Machine-learning estimates, not calculations

ML-r2SCAN+rVV10 predicts that Sr₂NBr(101̄4) on a Sb₂Se₃(101) substrate has a W_sep of 0.76 J/m2.
ML-r2SCAN+rVV10 predicts that LiPd(101̄0) on a V₃S(110) substrate has a W_sep of 2.72 J/m2.
ML-r2SCAN+rVV10 gives I-42d CuInSe2(101) on Fm-3m LiI(110) a W_sep of 0.34 J/m2.
ML-r2SCAN+rVV10 predicts that P63/mmc PtSb(10-11) on P42/mnm RuO2(100) has a W_sep of 1.35 J/m2.
ML-r2SCAN+rVV10 gives Nb(110) on a SrPd₂(110) substrate a W_sep of 3.24 J/m2.
ML-r2SCAN+rVV10 predicts that BaCu₂O₂(100) on a GaAs(110) substrate has a W_sep of 0.73 J/m2.
ML-r2SCAN+rVV10 gives PdHg(111) on a 1T'-MoTe₂(001) substrate a W_sep of 1.03 J/m2.
ML-r2SCAN+rVV10 gives P42/mnm V8N(100) on Pm-3m Pd3Sn(100) a W_sep of 4.92 J/m2.
ML-r2SCAN+rVV10 predicts that MgPd(100) on a Cu₃Al(100) substrate has a W_sep of 3.18 J/m2.
ML-r2SCAN+rVV10 gives hexagonal NbN(101̄0) on an YPt₃(100) substrate a W_sep of 2.8 J/m2.
ML-r2SCAN+rVV10 predicts that Pt₂Si(112) on a ZrRu(111) substrate has a W_sep of 4.01 J/m2.
ML-r2SCAN+rVV10 gives Cr₃C(001) on a hexagonal GaN(101̄0) substrate (remark: this method failed a lab check: work of separation) a W_sep of 3.98 J/m2.
ML-r2SCAN+rVV10 predicts that Y₄C₅(110) on an YOF(0001) substrate (remark: this method failed a lab check: work of separation) has a W_sep of 1.17 J/m2.
ML-r2SCAN+rVV10 predicts that YZn(100) on a W₂C(111) substrate has a W_sep of 3.87 J/m2.
ML-r2SCAN+rVV10 predicts that Pnnm PtGe2(110) on Fd-3m ZnGa2O4(110) (remark: this method failed a lab check: work of separation) has a W_sep of 1.43 J/m2.
ML-r2SCAN+rVV10 predicts that PdAs₂(111) on a Ti₂AlC(0001) substrate has a W_sep of 4.15 J/m2.